Estimated by a model fitted to DFT

According to ML-estimated r2SCAN+rVV10, Cmcm ZrSi(111) on I41md TaAs(103) has a work of separation of 2 J/m2.
At the ML-estimated r2SCAN+rVV10 level, the PrPt₂(100)/In₄Se₃(010) interface (remark: this method failed a lab check: work of separation) shows a work of separation of 1.5 J/m2.
According to ML-estimated r2SCAN+rVV10, Amm2 KNbO3(100) on I-42d CaGeN2(001) has a work of separation of 1.1 J/m2.
At the ML-estimated r2SCAN+rVV10 level, Pm-3m ScRh3(111) on Fm-3m Yb(111) shows a work of separation of 3 J/m2.
According to ML-estimated r2SCAN+rVV10, the Cu₃Al(100)/NbSe₂(0001) interface has a work of separation of 1.3 J/m2.
At the ML-estimated r2SCAN+rVV10 level, I4/mmm TiAl3(101) on Pm-3m Ca3PN(100) (remark: this method failed a lab check: work of separation) shows a work of separation of 2.1 J/m2.
At the ML-estimated r2SCAN+rVV10 level, the LuNbO₄(010)/SiO₂(110) [I4̄2d] interface shows a work of separation of 2.3 J/m2.
At the ML-estimated r2SCAN+rVV10 level, Na(110)/S-terminated Ti₂SC(0001) (211 MAX structure) (remark: this method has passed no lab check, and failed one on pairs that react) shows a work of separation of 1.7 J/m2.
According to ML-estimated r2SCAN+rVV10, Pd(111)/TiSi₂(111) (C54 structure) (remark: this method has passed no lab check, and failed one on pairs that react) has a work of separation of 4 J/m2.
According to ML-estimated r2SCAN+rVV10, the V₃Sb(110)/Pt₂Si(112) interface has a work of separation of 4.8 J/m2.
According to ML-estimated r2SCAN+rVV10, P6/mmm YGa2(10-11) on R-3 CaPtF6(01-12) (remark: this method failed a lab check: work of separation) has a work of separation of 3.3 J/m2.
According to ML-estimated r2SCAN+rVV10, the Bi₄Se₃(0001)/NbPd₃(112) interface has a work of separation of 1.4 J/m2.
According to ML-estimated r2SCAN+rVV10, the Nb₃Au(111)/AgCu₂PS₄(010) interface (remark: this method failed a lab check: work of separation) has a work of separation of 3.3 J/m2.
According to ML-estimated r2SCAN+rVV10, the PdGa(100)/LaSe(100) interface has a work of separation of 1.6 J/m2.
At the ML-estimated r2SCAN+rVV10 level, Fd-3m Bi2Ru2O7(100) on Cmcm TiSi2(010) shows a work of separation of 2.9 J/m2.
At the ML-estimated r2SCAN+rVV10 level, P63/mmc Zn(0001) on Cmc21 MoP2(010) shows a work of separation of 1 J/m2.